Surrogate-model predictions

P63/mmc NiSb(10-11) on Cmcm ScGe2(010) / estimated r2SCAN+rVV10 / W_sep 2.7 J/m²
Si (111) on Cu2CdSiSe4 (010) / estimated r2SCAN+rVV10 / W_sep 1.2 J/m²
KSmS2 (10-14) on SnO (001) / estimated r2SCAN+rVV10 / W_sep 0.3 J/m²
C2/m TiO(20-1) on P63/mmc Zr2InN(0001) / estimated r2SCAN+rVV10 / W_sep 2.79 J/m²
LaSb (100) on AgAlTe2 (110) / estimated r2SCAN+rVV10 (remark: this method failed a lab check: work of separation) / W_sep 0.69 J/m²
Fm-3m ThSe(100) on P42/mnm SnO2(110) / estimated r2SCAN+rVV10 (remark: this method failed a lab check: work of separation) / W_sep 3.32 J/m²
TiAl (101) deposited on Na2O (110) / estimated r2SCAN+rVV10 (remark: this method failed a lab check: a work of adhesion's change between two substrates) / W_sep 1.38 J/m²
c-BN (100) on Ba3TiS5 (001) / estimated r2SCAN+rVV10 / W_sep 1.53 J/m²
Pnma SrY2O4(001) on R-3c AlF3(11-20) / estimated r2SCAN+rVV10 / W_sep 1.57 J/m²
VN (100) on Ir3Ge7 (100) / estimated r2SCAN+rVV10 / W_sep 1.47 J/m²
HfB2 (0001) on YGa2 (10-11) / estimated r2SCAN+rVV10 / W_sep 3.53 J/m²
Fe (110) deposited on RuO2 (100) / estimated r2SCAN+rVV10 (remark: this method has passed no lab check, and failed one on pairs that react) / W_sep 3.78 J/m²
V (110) deposited on MgCO3 (10−14) / estimated r2SCAN+rVV10 (remark: this method failed a lab check: a work of adhesion's change between two substrates) / W_sep 0.86 J/m²
ThTe (111) on DyH2 (111) / estimated r2SCAN+rVV10 / W_sep 1.3 J/m²
P21/c SrBiO3(10-1) on P63/mmc MoS2(0001) / estimated r2SCAN+rVV10 / W_sep 0.38 J/m²
I4/m Ti5Se4(100) on Pnma Sr2Sn(101) / estimated r2SCAN+rVV10 (remark: this method failed a lab check: work of separation) / W_sep 0.88 J/m²
AgAlSe2 (101) on MgGeP2 (101) / estimated r2SCAN+rVV10 / W_sep 0.96 J/m²
Ba2ZnSb2 (110) on LiCoO2 (0001) / estimated r2SCAN+rVV10 / W_sep 1.04 J/m²
BaAu2O4 (110) on Al4CO4 (110) / estimated r2SCAN+rVV10 / W_sep 1.19 J/m²
Co2AlSi2 (0001) on AgCuS (001) / estimated r2SCAN+rVV10 (remark: this method failed a lab check: work of separation) / W_sep 2.16 J/m²
WC (10-10) on Gd2BiO2 (001) / estimated r2SCAN+rVV10 / W_sep 3.29 J/m²
LaBi (100) on PdS (001) / estimated r2SCAN+rVV10 (remark: this method failed a lab check: work of separation) / W_sep 1.74 J/m²
Immm Ti3B4(001) on R-3m RbTmO2(10-11) / estimated r2SCAN+rVV10 (remark: this method failed a lab check: work of separation) / W_sep 1.19 J/m²
I222 Ag2BaSnS4(100) on P-3m1 La2O2Se(0001) / estimated r2SCAN+rVV10 / W_sep 0.57 J/m²
P63/mmc Zr(0001) on I-42d CuGaSe2(101) / estimated r2SCAN+rVV10 (remark: this method failed a lab check: work of separation) / W_sep 2.53 J/m²
PtSi (101) on TiSi (110) / estimated r2SCAN+rVV10 / W_sep 2.7 J/m²
TaSi2 (0001) on CuAl (10-1) / estimated r2SCAN+rVV10 / W_sep 3.16 J/m²
Pnma CaTiO3(100) on P2/c GdTaO4(001) / estimated r2SCAN+rVV10 / W_sep 1.62 J/m²
YZn (100) on K2S (110) / estimated r2SCAN+rVV10 (remark: this method failed a lab check: work of separation) / W_sep 0.86 J/m²
PrPt2 (111) on Fe (110) / estimated r2SCAN+rVV10 / W_sep 3.66 J/m²
Ta2Se (001) on ZrGe2 (010) / estimated r2SCAN+rVV10 / W_sep 1.08 J/m²
hexagonal NbN (10-10) on ZnGa2O4 (110) / estimated r2SCAN+rVV10 (remark: this method failed a lab check: work of separation) / W_sep 1.16 J/m²